# Values estimated by a neural network for known or invented materials

We ran ML-r2SCAN+rVV10 with HSE06 band edges on a V2AlC (10-10)/Li2S (111) Schottky contact (remark: this method failed a lab check) and found that its hole barrier is 2.62 eV. We ran ML-r2SCAN+rVV10 with HSE06 band edges on P6/mmm YSi2(10-10) on Ama2 Sr2GeSe4(100) (remark: this method failed a lab check) and found that its hole barrier is 1.65 eV. When a MoN (11-20)/Cu2SnS3 (010) Schottky contact is calculated with ML-r2SCAN+rVV10 with HSE06 band edges (remark: this method failed a lab check), the hole barrier is 0.68 eV. When a Co2FeAl (110)/Y2SiO5 (10-1) Schottky contact is calculated with ML-r2SCAN+rVV10 with HSE06 band edges (remark: this method failed a lab check), the hole barrier is 4.19 eV. We ran ML-r2SCAN+rVV10 with HSE06 band edges on a TiAl (101)/SrSnO3 (010) Schottky contact (remark: this method failed a lab check) and found that its hole barrier is 3.61 eV. We ran ML-r2SCAN+rVV10 with HSE06 band edges on a Ti3Al (0001)/MgH2 (100) Schottky contact (remark: this method failed a lab check) and found that its hole barrier is 3.62 eV. We ran ML-r2SCAN+rVV10 with HSE06 band edges on a NbRu (111)/Sb2S3 (100) Schottky contact (remark: this method failed a lab check) and found that its hole barrier is 0.99 eV. When an Y2C3 (100)/ScPdSb (110) Schottky contact is calculated with ML-r2SCAN+rVV10 with HSE06 band edges (remark: this method failed a lab check), the hole barrier is -0.07 eV. We ran ML-r2SCAN+rVV10 with HSE06 band edges on a ZrB2 (11-20)/BeSiN2 (100) Schottky contact (remark: this method failed a lab check) and found that its hole barrier is 3.38 eV. We ran ML-r2SCAN+rVV10 with HSE06 band edges on a TaNi3 (010)/ZnGa2O4 (111) Schottky contact (remark: this method failed a lab check) and found that its hole barrier is 4.20 eV. When Pm-3m RuAl(100) on P4/nbm BaAl2Te4(100) is calculated with ML-r2SCAN+rVV10 with HSE06 band edges (remark: this method failed a lab check), the hole barrier is 1.42 eV. When a TaAs (001)/BaMg2P2 (10-11) Schottky contact, fit 3 is calculated with ML-r2SCAN+rVV10 with HSE06 band edges (remark: this method failed a lab check), the hole barrier is 1.75 eV. We ran ML-r2SCAN+rVV10 with HSE06 band edges on a FeNi3 (100)/SrSe (100) Schottky contact (remark: this method failed a lab check) and found that its hole barrier is 2.34 eV. We ran ML-r2SCAN+rVV10 with HSE06 band edges on an Au (100)/Sr2TiO4 (001) Schottky contact, fit 2 (remark: this method failed a lab check) and found that its hole barrier is 2.05 eV. We ran ML-r2SCAN+rVV10 with HSE06 band edges on Fm-3m Rh(111) on Cmc21 Sr2Nb2O7(010) (remark: this method failed a lab check) and found that its hole barrier is 3.91 eV. We ran ML-r2SCAN+rVV10 with HSE06 band edges on an Al (110)/ZnGa2O4 (100) Schottky contact (remark: this method failed a lab check) and found that its hole barrier is 4.06 eV. When an Y3Ge4 (001)/KBr (100) Schottky contact is calculated with ML-r2SCAN+rVV10 with HSE06 band edges (remark: this method failed a lab check), the hole barrier is 4.65 eV. When I4/m Ti5Te4(110) on P21/c La2SiO5(010), fit 2 is calculated with ML-r2SCAN+rVV10 with HSE06 band edges (remark: this method failed a lab check), the hole barrier is 4.25 eV. When a Zr3Al3C5 (0001)/tetragonal PbTiO3 (210) Schottky contact is calculated with ML-r2SCAN+rVV10 with HSE06 band edges (remark: this method failed a lab check), the hole barrier is 2.51 eV. When a Cr (100)/NiSi3P4 (102) Schottky contact is calculated with ML-r2SCAN+rVV10 with HSE06 band edges (remark: this method failed a lab check), the hole barrier is 0.32 eV. We ran ML-r2SCAN+rVV10 with HSE06 band edges on a TiSb2 (101)/BeO (10-10) Schottky contact (remark: this method failed a lab check) and found that its hole barrier is 4.73 eV. When a NbAs (101)/AlN (10-10) Schottky contact, fit 2 is calculated with ML-r2SCAN+rVV10 with HSE06 band edges (remark: this method failed a lab check), the hole barrier is 3.03 eV. When a TaC (100)/Ca3WO6 (001) Schottky contact is calculated with ML-r2SCAN+rVV10 with HSE06 band edges (remark: this method failed a lab check), the hole barrier is 3.88 eV. When a TaSe3 (001)/HfS2 (0001) Schottky contact is calculated with ML-r2SCAN+rVV10 with HSE06 band edges (remark: this method failed a lab check), the hole barrier is 1.18 eV.